Estimated by a model fitted to DFT

surrogate HSE06 predicts that the P_As-F_i pair in cubic GaAs (remark: shallow levels aren't counted) has a transition level above valence band (+1/-1) of 0.34 eV.

estimated HSE06 predicts that the 1NN complex of a vacancy on the In sublattice with an interstitial Cr atom in bixbyite In2O3 in Ia-3 (remark: shallow levels aren't counted) has a +3/+1 charge-state transition energy above the VBM of 0.66 eV.

ML-estimated HSE06 predicts that the Re_Al-Zr_Al complex in wurtzite AlN has a binding energy for E_F pinned at the valence band's top of -1.59 eV.

ML-estimated HSE06 predicts that the nearest-neighbour configuration of an extra Cu atom between lattice sites and Sb at a site normally held by Zn in zinc-blende ZnTe (remark: shallow levels aren't counted) has a +2/+1 thermodynamic level below the CBM of 1.41 eV.

ML-predicted HSE06 gives a nearest-neighbor pair of La at a Hf site and Ga at a Hf site in HfZrO4 in Pc (an ordered alloy) (remark: shallow levels aren't counted) a transition level above valence band (0/-2) of 1.28 eV.

estimated HSE06 gives lithium in place of one gallium atom next to a Ga_i interstitial in β-Ga2O3 in C2/m (remark: shallow levels aren't counted) a ε(+2/+1) − E_V of 0.72 eV.

ML-estimated HSE06 gives B at a site normally held by Ti as a nearest neighbour of the Fe-on-Ti substitution in anatase TiO2 a neutral complex dissociation energy of 0.6 eV.

ML-HSE06 predicts that a single H interstitial and interstitial Cr on neighbouring sites in c-Si (remark: shallow levels aren't counted) has an energy of the +1/0 transition below the conduction band bottom of 0.9 eV.

estimated HSE06 predicts that the V_Se-Cr_i complex in 2H-WSe2 in P63/mmc has a fixed-charge binding energy (q = +2) of 0.9 eV.

ML-estimated HSE06 predicts that a vacancy left by a missing O atom immediately neighbouring Ca substituting for Cu in cuprite Cu2O (remark: shallow levels aren't counted) has a +1/-1 charge-state transition energy above the VBM of 1.66 eV.

ML-predicted HSE06 gives Nb on Y's site next to P on O's site in cubic Y2O3 a pair binding energy (Nb_Y(+2) + P_O(-1) → Nb_Y–P_O(+1)) of 1.74 eV.

ML-predicted r2SCAN predicts that vacancy-mediated Au diffusion in Ge in Fd-3m (diamond-cubic, on Ge's site, paired with a vacancy of Ge, charge -1) has a migration energy of 1.06 eV.